Estimates for ideal, clean interfaces

Formula	Theory	Remark	Interfacial work of separation [J/m2]
Pm-3m TmAu(111) on Pnma GeS(100)	estimated r2SCAN+rVV10	this method failed a lab check: work of separation	1.93